Estimates, from a fitted model

Columns: ML-estimated band gap [eV]; ML-estimated melting temperature T_m [K]; ML-estimated volume per atom [Å³]; ML-estimated Debye temperature θ_D [kelvin]
Sm0.97Y0.03AsO4: 5.4, 1857, 13.41, 434
Nd3Er3Pt2O13: 2.4, 2203, 13.37, 380
PtSeO: 1.0, 1175, 16.14, 236
In2SnSe3: 1.0, 939, 26.4, 186
PdSeO: 1.1, 1029, 16.62, 232
ZrTe2Br12: 2.4, 527, 34.7, 119
Nd2ZnSe4: 1.9, 1580, 25.8, 231
Er0.98Al0.02TaO4: 5.1, 2179, 12.12, 410
Ga3S2Se: 2.4, 1225, 22.4, 233
Ba0.3Sr2.7NiSnO6: 3.1, 2038, 13.93, 403
TmBiP2O8: 4.4, 1487, 12.94, 391
EuRuO3: 0.79, 1865, 11.75, 408
ZrBr2.77Cl0.1: 0.9, 858, 30.8, 153
P21/c CuZn2P2O8: 3.2, 1308, 11.61, 425
RbCoBr3: 2.9, 777, 29.5, 141
BaAlGaTe4: 1.7, 1260, 34.6, 172